Estimated by a model fitted to DFT

alpha-quartz SiO$_{2}$, pair made of Zr incorporated on the Si sublattice and vanadium at an interstitial site by ML-HSE06 hybrid DFT -> pairing energy (positive if bound) for Zr$_{Si}$ (q = 0) + vanadium$_{i}$ (q = -1) ⇌ (Zr$_{Si}$-vanadium$_{i}$) (q = -1) 1.11 eV
alpha-Al$_{2}$O$_{3}$ (R$\bar{3}$c, no. 167), Li–Mg complex (LiAl–MgAl) by surrogate HSE06 hybrid DFT -> pairing energy (positive if bound) for Li$_{Al}$ (q = 0) + Mg$_{Al}$ (q = -1) ⇌ (Li$_{Al}$-Mg$_{Al}$) (q = -1) 0.38 eV
tetragonal TiSrO$_{3}$, Zn–vacancy complex (ZnSr–VTi) by ML-HSE06 hybrid DFT -> pairing energy (positive if bound) for Fermi level at the host's own trapped hole's level 0.45 eV
sinoite (Si$_{2}$N$_{2}$O), F–Na complex (F$_{i}$–Na$_{i}$) by surrogate HSE06 hybrid DFT -> pairing energy (positive if bound) for F$_{i}$ (q = -1) + Na$_{i}$ (q = -1) ⇌ (F$_{i}$-Na$_{i}$) (q = -2) 1.38 eV
beta-Ga$_{2}$O$_{3}$, C–Nb complex (CGa–NbGa) by estimated HSE06 hybrid DFT -> pairing energy (positive if bound) for neutral pair from neutral constituents 0.56 eV
A-La$_{2}$O$_{3}$, Mn–Sr complex (MnLa–SrLa) by ML-estimated HSE06 hybrid DFT -> pairing energy (positive if bound) for Mn$_{La}$ (q = -2) + Sr$_{La}$ (q = -1) ⇌ (Mn$_{La}$-Sr$_{La}$) (q = -3) -0.05 eV
zinc-blende GaAs (F-43m), Mg on Ga's site next to Sr on Ga's site by estimated HSE06 hybrid DFT -> pairing energy (positive if bound) for Mg$_{Ga}$ (q = -1) + Sr$_{Ga}$ (q = -1) ⇌ (Mg$_{Ga}$-Sr$_{Ga}$) (q = -2) -0.26 eV
2H-WSe2 (P63/mmc), Ca on W's site next to Cl on Se's site by estimated HSE06 hybrid DFT -> pairing energy (positive if bound) for E$_{F}$ at the CBM 1.78 eV
zinc-blende GaSb (F-43m), Nb on Ga's site next to Si on Ga's site by ML-HSE06 hybrid DFT -> pairing energy (positive if bound) for Nb$_{Ga}$ (q = 0) + Si$_{Ga}$ (q = +1) ⇌ (Nb$_{Ga}$-Si$_{Ga}$) (q = +1) 0.03 eV
alpha-Ge, Mg–H complex (Mg$_{Ge}$–H$_{i}$) by ML-HSE06 hybrid DFT -> pairing energy (positive if bound) for E$_{F}$ at the CBM 0.5 eV
cubic Y2O3 (Ia-3), La on Y's site next to interstitial Na by ML-estimated HSE06 hybrid DFT -> pairing energy (positive if bound) for neutral pair from neutral constituents 0.19 eV
c-BN, Nb–Y complex (NbB–YB) by estimated HSE06 hybrid DFT -> pairing energy (positive if bound) for neutral pair from neutral constituents 0.7 eV